Machine-learning estimates for possibly hypothetical materials (not calculations).

- crystalline platinum carbide–a-HfO2 interface: ML-r²SCAN (remark: a learned potential made the glass; this method failed a lab check) eWF 4.67 eV
- amorphous Al0.52Ba0.42Ti0.06Ox: ML-r²SCAN+rVV10 (remark: a learned potential made the glass) formation energy relative to the pure elements -3.24 eV/atom
- Ca7MgIr8F48 [P1]: ML-HSE predicted band-gap energy 1.60 eV
- (001)-oriented LiCsBr2 surface [Cmcm], from the bulk band edges: ML-r²SCAN+rVV10 VBM depth below vacuum 6.44 eV
- monoclinic magnesium molybdate (110) contacted by hexagonal niobium diselenide (0001): ML-r²SCAN+rVV10 with HSE06 band edges (remark: this method failed a lab check) n-type Schottky barrier height 2.94 eV
- Li3GaF6 [P21/c]: ML-r²SCAN hole effective mass mh* 13.1 m₀
- In0.25Ga0.75As0.4375P0.5625/AlAs1−xPx (x = 0.4375) heterojunction, pseudomorphic on InP(001): ML-HSE06 + SOC (remark: this method failed a lab check) conduction band offset ΔEc (positive if lower in In0.25Ga0.75As0.4375P0.5625) 0.07 eV
- InZnMgBiSe6 [Pna21]: ML-r²SCAN rigidity modulus 13.9 GPa
- two-layer NiC4Te2H4Cl2: ML-r²SCAN+rVV10 (remark: this method failed a lab check) W_sep 0.267 J/m2
- Zn4TeO7 [C2/c]: ML-r²SCAN electronic contribution to the dielectric constant from r2SCAN 3.84
- LaAsO4 [P21/c], Cr_As defect: ML-HSE (remark: further charges may be stable) (+1/0) donor level above the valence band 2.45 eV
- Sr2H3Br [Pmn21]: ML-r²SCAN bulk modulus B0 34.4 GPa
- vanadium (110) contact to single-layer bismuth oxyiodide: ML-r²SCAN+rVV10 unrelaxed work of adhesion 1.01 J/m2
- amorphous Ge0.48Te0.22Si0.18S0.12: an ML model of a learned potential mass per unit volume 4.38 g/cc
- Al2Bi2Ag2O3Cl8 [P-62c]: ML-r²SCAN+rVV10 (remark: without LO-TO splitting) top zone-centre optical mode 902 1/cm
- amorphous Si0.87Ca0.13Ox: ML-r²SCAN (remark: a learned potential made the glass) predicted band gap (tail states included) 4.58 eV
- In2NaF7 [C2/m]: ML-DD-RSH-CAM with spin-orbit coupling predicted band-gap energy 9.94 eV
- Y2ZnTeO6 [P1], neutral O vacancy, O-rich: ML-r²SCAN formation energy 3.47 eV
- RbMnCrF6 [P312]: ML-r²SCAN+U rigidity modulus 14.4 GPa
- Lu7DyLa8O24 [Amm2]: ML-HSE (remark: 4f levels left out) predicted band-gap energy 5.41 eV
- orthorhombic K2PtS2 (001) contacted by tetragonal niobium arsenide (001): ML-r²SCAN+rVV10 with HSE06 band edges (remark: this method failed a lab check) n-type Schottky barrier height 0.74 eV
- (110)-oriented PdBaGe surface [P213]: ML-RPBE Ead of N using RPBE 0.30 eV
- CaBaGe2O6 [C2/c]: ML-HSE ΔEf -2.38 eV/atom
- Sr2Lu2O5 [Pna21]: ML-r²SCAN+U bulk modulus B0 106 GPa